Estimates for ideal, clean interfaces

fcc Pt(110) with a rhombohedral Pd20Te7(11-20) overlayer by surrogate r2SCAN+rVV10 -> work of separation 3.14 J/m²
rhombohedral La4Ti3O12(01-12) with a L12 NbRh3(111) overlayer by surrogate r2SCAN+rVV10 (remark: this method failed a lab check: work of separation) -> work of separation 1.96 J/m²
cuprite Cu2O(111) with a tetragonal SrAu2O4(100) overlayer by surrogate r2SCAN+rVV10 -> work of separation 2.24 J/m²
hexagonal ZnO(11-20) with an orthorhombic LaGaO3(001) overlayer by surrogate r2SCAN+rVV10 -> work of separation 1.46 J/m²
Pnma TiSi(110) on Fm-3m SnTe(110) by surrogate r2SCAN+rVV10 (remark: this method failed a lab check: work of separation) -> work of separation 1.2 J/m²
I4/mmm Y2BiO2(001) on P-3m1 SnS2(0001) by surrogate r2SCAN+rVV10 (remark: this method failed a lab check: work of separation) -> work of separation 2.83 J/m²
rhombohedral CuAlO2(11-20) with an orthorhombic InGaN2(010) [wurtzite (10-10)] overlayer by surrogate r2SCAN+rVV10 -> work of separation 1.42 J/m²
tetragonal ZrSiS(001) with a tetragonal TaMoN(001) overlayer by surrogate r2SCAN+rVV10 -> work of separation 1.13 J/m²
CrB-type TaB(010) with a monoclinic NbTe2(10-1) overlayer by surrogate r2SCAN+rVV10 -> work of separation 2.44 J/m²
cubic Ca(111) with a cubic LuPd(100) overlayer by surrogate r2SCAN+rVV10 -> work of separation 2.44 J/m²
P6/mmm ZrB2(10-11) on P6/mmm TaB2(10-12) by surrogate r2SCAN+rVV10 -> work of separation 3.18 J/m²
rhombohedral NdAlO3(01-12) with a cubic Ir(100) overlayer by surrogate r2SCAN+rVV10 (remark: this method failed a lab check: work of separation) -> work of separation 1.77 J/m²
cubic CoSi(110) with a trigonal Sb2Te(0001) overlayer by surrogate r2SCAN+rVV10 -> work of separation 0.85 J/m²
tetragonal Nb4N5(100) with a TiSi2(001) [Fddd] overlayer by surrogate r2SCAN+rVV10 -> work of separation 2.36 J/m²
orthorhombic Y3Ge4(001) with a cubic Laves phase ScNi2(110) overlayer by surrogate r2SCAN+rVV10 -> work of separation 3.1 J/m²
anti-ThCr2Si2-type Gd2BiO2(001) with a cubic Cu3Au(100) overlayer by surrogate r2SCAN+rVV10 -> work of separation 2.68 J/m²
orthorhombic Rh2S3(100) with a brownmillerite Ba2In2O5(100) overlayer by surrogate r2SCAN+rVV10 -> work of separation 1.71 J/m²
Ni(001) on YB6(111) (calcium hexaboride structure) by surrogate r2SCAN+rVV10 (remark: this method has passed no lab check, and failed one on pairs that react) -> work of separation 3.46 J/m²
NaCl-type LaBi(100) with a hexagonal Pd2Si(0001) overlayer by surrogate r2SCAN+rVV10 -> work of separation 1.73 J/m²
I-42d SiO2(101) on P42/mnm MgTa2O6(100) by surrogate r2SCAN+rVV10 -> work of separation 2.82 J/m²
Pa-3 MgSe2(110) on F-43m ZrCoBi(110) by surrogate r2SCAN+rVV10 -> work of separation 2.26 J/m²
hexagonal WS2(0001) with a trigonal Sc2C(0001) overlayer by surrogate r2SCAN+rVV10 (remark: this method failed a lab check: work of separation) -> work of separation 2.6 J/m²
cubic ZrRh3(111) with a tetragonal PdHg(110) overlayer by surrogate r2SCAN+rVV10 -> work of separation 2.99 J/m²
tetragonal SrHCl(001) with a tetragonal Cu2ZnSnSe4(100) overlayer by surrogate r2SCAN+rVV10 -> work of separation 0.24 J/m²
Pm-3m NbO(110) on Fd-3m MgRh2O4(100) by surrogate r2SCAN+rVV10 (remark: this method failed a lab check: work of separation) -> work of separation 4.82 J/m²
Cmcm YSi(010) on Fm-3m Mg2Si(110) by surrogate r2SCAN+rVV10 (remark: this method failed a lab check: work of separation) -> work of separation 1.73 J/m²
Pm-3n Mo3Ge(100) on Fm-3m Pb(100) by surrogate r2SCAN+rVV10 -> work of separation 2.34 J/m²
Td-WTe2(001) with a tetragonal Ti5Se4(100) overlayer by surrogate r2SCAN+rVV10 -> work of separation 0.32 J/m²
P212121 Rb2S5(001) on P3221 CaIr2P2(10-10) by surrogate r2SCAN+rVV10 -> work of separation 1.49 J/m²
Pm-3n W(100) on Pnma Sb2S3(100) by surrogate r2SCAN+rVV10 (remark: this method failed a lab check: work of separation) -> work of separation 2.87 J/m²
tetragonal AlGaAs2(100) [zincblende (110)] with an orthorhombic PtGe(001) overlayer by surrogate r2SCAN+rVV10 (remark: this method failed a lab check: work of separation) -> work of separation 1.27 J/m²
Pmmn Cu3Al(001) on Pmna PdP2O6(210) by surrogate r2SCAN+rVV10 (remark: this method failed a lab check: work of separation) -> work of separation 1.85 J/m²